ML-r²SCAN with HSE06 band edges predicts that an antimony atom occupying a germanium lattice site in zinc metagermanate in R-3, no. 148 (in the growth that favours it most) (remark: further charges may be stable) has a formation energy with the Fermi level at midgap of -0.55 eV. ML-r²SCAN gives MgNiSn4 in I4/mcm, no. 140 a bulk modulus K of 64 GPa. ML-r²SCAN+rVV10 gives ZrPbWO6 in Fmm2, no. 42 (at 300 K) an isotope-pure lattice thermal conductivity (LTC) of 1.86 W/(m K). ML-r²SCAN predicts that crystalline Hf3ZrN4 on amorphous ZrO2 (remark: a learned potential made the glass) has a rigid work of separation of 2.94 J/m2. ML-HSE gives Ba2SmBiSe5 in Cmc21, no. 36 (remark: 4f levels left out) an estimated energy gap of 1.85 eV. ML-r²SCAN+rVV10 with HSE06 band edges predicts that cubic GaP (100) with a hexagonal C (0001) overlayer, coincidence cell 2 (remark: this method failed a lab check) has an n-type Schottky barrier height of 1.78 eV. ML-r²SCAN+U+rVV10 gives BaCrSbO6 in P1, no. 1 an estimated energy gap of 0.89 eV. ML-r²SCAN predicts that a-Si0.852C0.148:H (19 at.% H, 1.937 g/cc) (remark: a learned potential made the glass) has a zero-frequency dielectric constant of 12.8. ML-r²SCAN gives ZrNi2Ga on InAlAs2(001) a γ_int of 0.30 J/m2. ML-r²SCAN predicts that Ca4AgSn3 in Pmm2 has a bulk modulus K of 40.8 GPa. ML-r²SCAN predicts that Rb2Hf2O5 in C2, no. 5 has a formation energy of -3.05 eV/atom. ML-HSE predicts that Te16O33 in P1, no. 1 has a formation energy of -0.92 eV/atom. ML-r²SCAN predicts that a neutral vacancy on the lanthanum sublattice in lanthanum copper oxide in I4/mmm, no. 139 (La-rich) has a formation energy of 11.79 eV. ML-r²SCAN with HSE06's shift predicts that amorphous Si91Al7B2 oxide (remark: a learned potential made the glass; this method failed a lab check) has an estimated Eg (Tauc) of 7.68 eV. ML-r²SCAN predicts that the KInAs2O7(1-10) surface in P-1, no. 2 (from the bulk band edges) has an E_vac − E_VBM of 7.77 eV. an ML model of the study of a defect (r²SCAN, against HSE06's band edges) predicts that a vacancy on the zinc sublattice in zinc germanium diphosphide in I-42d, no. 122 (remark: further charges may be stable) has a defect formation energy at mid-gap under the most favorable growth conditions of 1.51 eV.